These calculated values have been blurred a little, so none is exact

Formula; Symmetry; Case; Method; Result
bixbyite Sc₂O₃; Ia3̄; migration of the tungsten interstitial, charge state +2, unpaired electrons: 2; approximate r²SCAN; 3D migration barrier 2.51 eV
zircon-type HfSiO₄; -; boron-hydrogen pair (B_Si–Hᵢ); approximate HSE06; pair binding energy for neutral pair from neutral constituents (energy released on pairing) 6.08 eV
diamond (C); -; beryllium-phosphorus pair (BeC–PC); approximate HSE06; (-/0) CTL above the VBM 1.63 eV
zinc-blende ZnSe; F4̄3m; migration of the tin interstitial, charge state 0; approximate r²SCAN; 3D migration barrier 0.55 eV